Estimates, from a fitted model

Each compound, then its ML-estimated melting temperature [K]
Ni3AlF9: 1400
Zr5.9Sc0.1Sn23: 1100
Nb3.4Ge0.6: 2100
Pb3RbI7: 680
GeW3: 2600
Hg2Sn2Zn2H2S9: 900
K2O3 [Cmc21]: 710
SnCl4: 290
NaCdF3: 1100
BiRb3H6: 600
Pb2TlI5 [I4/mcm]: 660
S3Cd: 880
Rb3LaF6: 1200
GaBa3H9: 990
PbPd: 960
In9Fe8Dy26: 1200